Calculated results with some random noise added

Formula  Symmetry  System  Functional  Remark  Result
ZrO2  P21/c  N migration by the interstitial mechanism, monoclinic, charge -3  approximate HSE06  The r2SCAN search in 96 sites also met a path whose top is at only about 1.2 eV  rate-limiting migration barrier (within the (1 0 0) plane) 2.32 eV
fluorite CaF2  -  Au in interstitial configuration in the +1 charge state  approximate HSE06  -  activation energy for migration (in all three dimensions) 0.5 eV
ZnO  P63mc  He interstitial, q = 0, wurtzite  approximate r2SCAN  -  diffusion barrier (along [0 0 1]) 1.07 eV
quartz-type GeO2  -  diffusing C interstitials, q = +4  approximate r2SCAN  r2SCAN's barrier changed by +0.40 eV from the smaller supercell to the larger, so it may not be converged in the cell's size; In r2SCAN a form with the displaced host atom further from the guest, or the host further rearranged, lies up to 0.3 eV below the lowest compact form  diffusion barrier (in all three dimensions) 1.58 eV
InGaAs2  P-4m2  Al(i)^+3, ordered zinc-blende  approximate r2SCAN  -  diffusion barrier (within the (0 0 1) plane) 0.83 eV
silicon  -  C_i in the 0 charge state  approximate r2SCAN  -  energy barrier for diffusion (excluding formation) (in all three dimensions) 0.93 eV
β-Si3N4  -  In_int in the +1 charge state  approximate r2SCAN  -  diffusion barrier (along [0 0 1]) 0.22 eV
ZnS  F-43m  S-site Cl with an adjacent S vacancy carrying total charge +3, zinc-blende  approximate r2SCAN  The guest and the vacancy have formal charges of one sign, so they may repel, and be kept together only by the definition  activation energy for migration (in all three dimensions) 1.57 eV
ZnTe  -  P_Te-V_Te pair, q = +1, zinc-blende  approximate r2SCAN  -  migration barrier (in all three dimensions) 2.08 eV
zircon, ZrSiO4  -  +3 state of interstitial Ga atoms  approximate HSE06  -  hopping barrier for long-range diffusion (along [0 0 1]) 0.11 eV
bulk 2H-WS2  -  Cl atom at an interstitial site with charge -1  approximate r2SCAN  r2SCAN's barrier changed by -0.32 eV from the smaller supercell to the larger, so it may not be converged in the cell's size  rate-limiting migration barrier (within the (0 0 1) plane) 0.98 eV
YOF  -  interstitial Zn in charge state +2, rhombohedral  approximate HSE06  -  hopping barrier for long-range diffusion (within the (0 0 1) plane) 2.45 eV
Cu2O  -  interstitial F atom with charge -1, cuprite  approximate r2SCAN  The lowest form's or the saddle's largest moves, in the smaller cell and then in HSE06, add up to over 0.8 Å, so HSE06's value is less sure  migration barrier (in all three dimensions) 0.43 eV
Ge  Fd-3m  Ge-site C with an adjacent Ge vacancy in the 0 charge state, diamond-cubic  approximate HSE06  The final single points moved r2SCAN's barrier by -0.16 eV, so it depends on the k-points, or on which electronic state a run finds; At the lowest form or the saddle a carrier is only weakly bound, and spreads over much of the supercell  long-range migration barrier (in all three dimensions) 1.94 eV
Ga2O3  -  Y_Ga-V_Ga pair with charge -3, β-phase  approximate r2SCAN  r2SCAN's barrier changed by +0.34 eV from the smaller supercell to the larger, so it may not be converged in the cell's size; In r2SCAN a form with the empty site further from the guest, or the host further rearranged, lies up to 0.2 eV below the lowest compact form  migration barrier (along [0 1 0]) 2.19 eV
diamond  -  Cu in interstitial configuration carrying total charge 0, unpaired electrons: 1  approximate HSE06  -  migration barrier (in all three dimensions) 0.3 eV